ML-r2SCAN shifted to the HSE06 gap predicts that Sr5Sb10Te12Se8 [C2/m, monoclinic] has a direct absorption onset at α = 10 μm⁻¹ of 1.52 eV.